Surrogate-model predictions

Q: What does ML-estimated hybrid DFT (HSE06) give for a Na substitutional on Zr neighboring N in an interstitial position in HfZrO4 (hafnium zirconium oxide) in Pc, monoclinic (an ordered alloy)?
A: The binding energy (positive if they attract) (Na_Zr(-3) + N_i(+2) → Na_Zr–N_i(-1)) is 1.94 eV.

Q: What does ML-predicted hybrid DFT (HSE06) give for an Ag substitutional on B neighboring a Cu substitutional on B in cubic BN?
A: The binding energy (positive if they attract) (Ag_B(+1) + Cu_B(0) → Ag_B–Cu_B(+1)) is 1.07 eV.

Q: What does ML-hybrid DFT (HSE06) give for Ge on Cd's site next to Zn on Cd's site in zinc-blende CdTe in F-43m?
A: The binding energy (positive if they attract) (Fermi level at mid-gap) is 0.08 eV.

Q: What does ML-predicted hybrid DFT (HSE06) give for an Au substitutional neighboring Cu in an interstitial position in cubic diamond (C)?
A: The binding energy (positive if they attract) (between neutral defects) is 4.53 eV.

Q: What does estimated hybrid DFT (HSE06) give for a Br substitutional on O neighboring a P substitutional on Si in quartz (SiO2) in P3221, trigonal?
A: The binding energy (positive if they attract) (between neutral defects) is 3.68 eV.

Q: What does estimated hybrid DFT (HSE06) give for La on Ti's site next to S on O's site in rutile TiO2 in P42/mnm?
A: The binding energy (positive if they attract) (Fermi level at the host's own trapped hole's level) is 0.31 eV.

Task: estimate the ML-hybrid DFT (HSE06) result for a Ga substitutional on Ge neighboring a S substitutional on Ge in zincblende SiGe (an ordered alloy).
Answer: binding energy (positive if they attract) (Ga_Ge(-1) + S_Ge(+1) → Ga_Ge–S_Ge(0)) 0.43 eV

Q: What does ML-estimated hybrid DFT (HSE06) give for N on F's site next to Si on Ca's site in CaF2 in Fm-3m?
A: The binding energy (positive if they attract) (between neutral defects) is 8.27 eV.

Task: estimate the ML-hybrid DFT (HSE06) result for an I substitutional on O neighboring a Si substitutional on Hf in monoclinic HfO2.
Answer: binding energy (positive if they attract) (I_O(+4) + Si_Hf(+1) → I_O–Si_Hf(+5)) 2.51 eV

Task: estimate the ML-predicted hybrid DFT (HSE06) result for a Re substitutional on Be neighboring Co in an interstitial position in wurtzite BeO in P63mc, hexagonal.
Answer: binding energy (positive if they attract) (between neutral defects) 2.41 eV

Task: estimate the ML-hybrid DFT (HSE06) result for a Sn substitutional neighboring Be in an interstitial position in Si.
Answer: binding energy (positive if they attract) (Sn_Si(0) + Be_i(0) → Sn_Si–Be_i(0)) 0.24 eV

Task: estimate the ML-estimated hybrid DFT (HSE06) result for a vacant O site neighboring Cu in an interstitial position in antiferrodistortive SrTiO3.
Answer: binding energy (positive if they attract) (v_O(+2) + Cu_i(+2) → v_O–Cu_i(+4)) 0.06 eV

Task: estimate the ML-hybrid DFT (HSE06) result for a Si substitutional on Ga neighboring Li in an interstitial position in beta-Ga2O3.
Answer: binding energy (positive if they attract) (Si_Ga(+1) + Li_i(+1) → Si_Ga–Li_i(+2)) -0.36 eV

Q: What does estimated hybrid DFT (HSE06) give for an As substitutional on N neighboring a Cu substitutional on Ga in GaN (gallium nitride)?
A: The binding energy (positive if they attract) (Fermi level at the conduction band's bottom) is 0.43 eV.

Task: estimate the estimated hybrid DFT (HSE06) result for a Cd substitutional on La neighboring H in an interstitial position in hexagonal La2O3.
Answer: binding energy (positive if they attract) (Cd_La(-3) + H_i(-1) → Cd_La–H_i(-4)) -0.08 eV

Q: What does surrogate hybrid DFT (HSE06) give for a Ge substitutional on C neighboring a Ge substitutional on C in 4H-SiC in P63mc, hexagonal?
A: The binding energy (positive if they attract) (Ge_C(0) + Ge_C(+1) → Ge_C–Ge_C(+1)) is 0.14 eV.

Q: What does ML-predicted hybrid DFT (HSE06) give for a Mo substitutional on W neighboring a Re substitutional on W in 2H-WS2?
A: The binding energy (positive if they attract) (Fermi level at the valence band's top) is -0.18 eV.

Task: estimate the ML-estimated hybrid DFT (HSE06) result for an As substitutional on Al neighboring a vacant N site in AlN (aluminum nitride).
Answer: binding energy (positive if they attract) (Fermi level at the valence band's top) -2.12 eV

Q: What does ML-estimated hybrid DFT (HSE06) give for a Na substitutional on Ga neighboring a Ti substitutional on Ga in GaSb (gallium antimonide)?
A: The binding energy (positive if they attract) (Fermi level at the valence band's top) is 0.36 eV.

Task: estimate the ML-estimated hybrid DFT (HSE06) result for an Ag substitutional on Zn neighboring an As substitutional on O in ZnO (zinc oxide).
Answer: binding energy (positive if they attract) (Ag_Zn(-1) + As_O(0) → Ag_Zn–As_O(-1)) 0.59 eV

Q: What does surrogate hybrid DFT (HSE06) give for an As substitutional on Sc neighboring a vacant Sc site in cubic Sc2O3 in Ia-3, cubic?
A: The binding energy (positive if they attract) (between neutral defects) is 3.79 eV.

Q: What does ML-hybrid DFT (HSE06) give for As on the Ga site neighboring Li in an interstitial position in GaAs (gallium arsenide)?
A: The binding energy (positive if they attract) (As_Ga(0) + Li_i(+1) + 2 e⁻ → As_Ga–Li_i(-1)) is 0.37 eV.

Q: What does estimated hybrid DFT (HSE06) give for a Be substitutional on Al neighboring a Hf substitutional on La in rhombohedral LaAlO3 in R-3c, rhombohedral?
A: The binding energy (positive if they attract) (Be_Al(0) + Hf_La(+1) → Be_Al–Hf_La(+1)) is 0.23 eV.

Q: What does ML-estimated hybrid DFT (HSE06) give for a Mo substitutional on W neighboring a Se self-interstitial in 2H-WSe2 in P63/mmc, hexagonal?
A: The binding energy (positive if they attract) (between neutral defects) is 0.08 eV.

Q: What does ML-estimated hybrid DFT (HSE06) give for Ca on Sn's site next to Ga on O's site in rutile SnO2 in P42/mnm?
A: The binding energy (positive if they attract) (Ca_Sn(-2) + Ga_O(+1) → Ca_Sn–Ga_O(-1)) is 1.79 eV.

Q: What does surrogate hybrid DFT (HSE06) give for a Sb substitutional on Mo neighboring a Sb substitutional on Mo in 2H-MoS2?
A: The binding energy (positive if they attract) (Sb_Mo(-1) + Sb_Mo(-1) + h⁺ → Sb_Mo–Sb_Mo(-1)) is -0.13 eV.

Q: What does estimated hybrid DFT (HSE06) give for Be on Zn's site next to interstitial H in zinc-blende ZnSe in F-43m?
A: The binding energy (positive if they attract) (between neutral defects) is 0.29 eV.

Q: What does surrogate hybrid DFT (HSE06) give for a Na substitutional on In neighboring a Zn substitutional on In in cubic In2O3?
A: The binding energy (positive if they attract) (between neutral defects) is 1.36 eV.

Task: estimate the ML-hybrid DFT (HSE06) result for a Ca substitutional on Ga neighboring N in an interstitial position in InGaZnO4 (indium gallium zinc oxide) in P2/m, monoclinic (an ordered alloy).
Answer: binding energy (positive if they attract) (Ca_Ga(-1) + N_i(0) → Ca_Ga–N_i(-1)) 0.24 eV

Q: What does estimated hybrid DFT (HSE06) give for a Cd substitutional on Sn neighboring a Si substitutional on O in romarchite (SnO)?
A: The binding energy (positive if they attract) (Cd_Sn(0) + Si_O(+4) → Cd_Sn–Si_O(+4)) is 2.37 eV.

Task: estimate the surrogate hybrid DFT (HSE06) result for a C substitutional on O neighboring a P substitutional on Ge in quartz-type GeO2.
Answer: binding energy (positive if they attract) (between neutral defects) 2.67 eV

Q: What does estimated hybrid DFT (HSE06) give for a Be substitutional on Al neighboring a Li substitutional on Al in alpha-Al2O3?
A: The binding energy (positive if they attract) (between neutral defects) is 0.93 eV.